Machine-learning estimates, not calculations

## wurtzite AlN (P63mc), complex of I at a N site and a Li_Al substitution
ML-HSE06 results
Fermi-level-dependent binding energy at mid-gap: 3.33 eV